Machine-learning estimates for possibly hypothetical materials.

With ML-r2SCAN, we obtain for the amorphous SiO2/HfO2 interface modified by an oxide layer of 75 at.% Sr and 25 at.% Tc on a cation basis (remark: a learned potential made the glass; this method failed a lab check; the HfO2 is largely crystalline) a ΔVT of -0.868 V. Calculations on the amorphous SiO2/HfO2 interface modified by an oxide layer of 50 at.% V and 50 at.% Zr on a cation basis with ML-r2SCAN (remark: a learned potential made the glass; this method failed a lab check; the HfO2 is largely crystalline) yield a ΔVT of -0.164 V. With ML-r2SCAN, we obtain for amorphous SiO2/HfO2 with an oxide layer of 50% Sm and 50% Mo (remark: a learned potential made the glass; this method failed a lab check; the HfO2 is largely crystalline) a ΔVT of -0.324 V. Calculations on the amorphous SiO2/HfO2 interface modified by an oxide layer of 75 at.% Te and 25 at.% In on a cation basis with ML-r2SCAN (remark: a learned potential made the glass; this method failed a lab check; the HfO2 is largely crystalline) yield a ΔVT of -0.676 V. With ML-r2SCAN, we obtain for the amorphous SiO2/HfO2 interface modified by an oxide layer of 50 at.% Ga and 50 at.% La on a cation basis (remark: a learned potential made the glass; this method failed a lab check; the HfO2 is largely crystalline) a ΔVT of -0.357 V. Calculations on the amorphous SiO2/HfO2 interface modified by an oxide layer of 50 at.% Mg and 50 at.% Sc on a cation basis with ML-r2SCAN (remark: a learned potential made the glass; this method failed a lab check; the HfO2 is largely crystalline) yield a ΔVT of -0.256 V. Calculations on an amorphous SiO2/HfO2 stack with a layer of bismuth oxide at a cation areal density of 3.6×10¹⁴ cm⁻² with ML-r2SCAN (remark: a learned potential made the glass; this method failed a lab check; the HfO2 is largely crystalline) yield a ΔVT of -0.719 V. Calculations on the amorphous SiO2/HfO2 interface modified by an oxide layer of 75 at.% Lu and 25 at.% Ti on a cation basis with ML-r2SCAN (remark: a learned potential made the glass; this method failed a lab check; the HfO2 is largely crystalline) yield a ΔVT of -0.150 V. With ML-r2SCAN, we obtain for the amorphous SiO2/HfO2 interface modified by an oxide layer of 50 at.% Ba and 50 at.% Ta on a cation basis (remark: a learned potential made the glass; this method failed a lab check; the HfO2 is largely crystalline) a ΔVT of -0.784 V. Calculations on an amorphous SiO2/HfO2 stack with an oxide layer whose cations are 50% tin and 50% calcium at a combined areal density of 3.6×10¹⁴ cm⁻² with ML-r2SCAN (remark: a learned potential made the glass; this method failed a lab check; the HfO2 is largely crystalline) yield a ΔVT of -0.465 V. Calculations on the amorphous SiO2/HfO2 interface modified by an oxide layer of 75 at.% Eu and 25 at.% Ba on a cation basis with ML-r2SCAN (remark: a learned potential made the glass; this method failed a lab check; the HfO2 is largely crystalline) yield a ΔVT of -0.707 V. Calculations on amorphous SiO2/HfO2 with an oxide layer of 50% Ba and 50% B with ML-r2SCAN (remark: a learned potential made the glass; this method failed a lab check; the HfO2 is largely crystalline) yield a ΔVT of -0.967 V. Calculations on the amorphous SiO2/HfO2 interface modified by an oxide layer of 50 at.% Tm and 50 at.% Y on a cation basis with ML-r2SCAN (remark: a learned potential made the glass; this method failed a lab check; the HfO2 is largely crystalline) yield a ΔVT of -0.318 V. Calculations on the amorphous SiO2/HfO2 interface modified by an oxide layer of 50 at.% Sm and 50 at.% Y on a cation basis with ML-r2SCAN (remark: a learned potential made the glass; this method failed a lab check; the HfO2 is largely crystalline) yield a ΔVT of -0.453 V. With ML-r2SCAN, we obtain for the amorphous SiO2/HfO2 interface modified by an oxide layer of 50 at.% Ag and 50 at.% Nb on a cation basis (remark: a learned potential made the glass; this method failed a lab check; the HfO2 is largely crystalline) a ΔVT of -0.636 V. With ML-r2SCAN, we obtain for amorphous SiO2/HfO2 with an oxide layer of P, at 3.6×10¹⁴ cations/cm² (remark: a learned potential made the glass; this method failed a lab check; the HfO2 is largely crystalline) a ΔVT of -0.478 V. Calculations on the amorphous SiO2/HfO2 interface modified by an oxide layer of 75 at.% Ba and 25 at.% Sn on a cation basis with ML-r2SCAN (remark: a learned potential made the glass; this method failed a lab check; the HfO2 is largely crystalline) yield a ΔVT of -1.099 V. Calculations on the amorphous SiO2/HfO2 interface modified by an oxide layer of 50 at.% Ca and 50 at.% Ge on a cation basis with ML-r2SCAN (remark: a learned potential made the glass; this method failed a lab check; the HfO2 is largely crystalline) yield a ΔVT of -0.467 V. With ML-r2SCAN, we obtain for an amorphous SiO2/HfO2 stack with an oxide layer whose cations are 50% gallium and 50% tin at a combined areal density of 10.9×10¹⁴ cm⁻² (remark: a learned potential made the glass; this method failed a lab check; the HfO2 is largely crystalline) a ΔVT of 0.045 V. With ML-r2SCAN, we obtain for the amorphous SiO2/HfO2 interface modified by an oxide layer of 75 at.% Pr and 25 at.% Be on a cation basis (remark: a learned potential made the glass; this method failed a lab check; the HfO2 is largely crystalline) a ΔVT of -0.487 V. Calculations on the amorphous SiO2/HfO2 interface modified by an oxide layer of 75 at.% Al and 25 at.% Pr on a cation basis with ML-r2SCAN (remark: a learned potential made the glass; this method failed a lab check; the HfO2 is largely crystalline) yield a ΔVT of -0.139 V. With ML-r2SCAN, we obtain for the amorphous SiO2/HfO2 interface modified by an oxide layer of 75 at.% Be and 25 at.% Tm on a cation basis (remark: a learned potential made the glass; this method failed a lab check; the HfO2 is largely crystalline) a ΔVT of -0.036 V. With ML-r2SCAN, we obtain for amorphous SiO2/HfO2 with an oxide layer of 50% Pr and 50% Zr (remark: a learned potential made the glass; this method failed a lab check; the HfO2 is largely crystalline) a ΔVT of -0.373 V. With ML-r2SCAN, we obtain for amorphous SiO2/HfO2 with an oxide layer of 50% In and 50% Na (remark: a learned potential made the glass; this method failed a lab check; the HfO2 is largely crystalline) a ΔVT of -0.976 V. Calculations on amorphous SiO2/HfO2 with an oxide layer of 75% C and 25% Dy with ML-r2SCAN (remark: a learned potential made the glass; this method failed a lab check; the HfO2 is largely crystalline) yield a ΔVT of -0.499 V. Calculations on amorphous SiO2/HfO2 with an oxide layer of 75% Mo and 25% Sc with ML-r2SCAN (remark: a learned potential made the glass; this method failed a lab check; the HfO2 is largely crystalline) yield a ΔVT of -0.197 V. With ML-r2SCAN, we obtain for the amorphous SiO2/HfO2 interface modified by an oxide layer of 50 at.% Ac and 50 at.% Ti on a cation basis (remark: a learned potential made the glass; this method failed a lab check; the HfO2 is largely crystalline) a ΔVT of -0.376 V. Calculations on amorphous SiO2/HfO2 with an oxide layer of 75% Li and 25% Ba with ML-r2SCAN (remark: a learned potential made the glass; this method failed a lab check; the HfO2 is largely crystalline) yield a ΔVT of -1.066 V. With ML-r2SCAN, we obtain for the amorphous SiO2/HfO2 interface modified by an oxide layer of 75 at.% Ga and 25 at.% Zr on a cation basis (remark: a learned potential made the glass; this method failed a lab check; the HfO2 is largely crystalline) a ΔVT of 0.078 V. With ML-r2SCAN, we obtain for amorphous SiO2/HfO2 with an oxide layer of 75% Lu and 25% Tc (remark: a learned potential made the glass; this method failed a lab check; the HfO2 is largely crystalline) a ΔVT of -0.218 V. Calculations on amorphous SiO2/HfO2 with an oxide layer of 75% Ag and 25% Ta with ML-r2SCAN (remark: a learned potential made the glass; this method failed a lab check; the HfO2 is largely crystalline) yield a ΔVT of -0.857 V. Calculations on the amorphous SiO2/HfO2 interface modified by an oxide layer of 75 at.% Ti and 25 at.% Nd on a cation basis with ML-r2SCAN (remark: a learned potential made the glass; this method failed a lab check; the HfO2 is largely crystalline) yield a ΔVT of -0.186 V.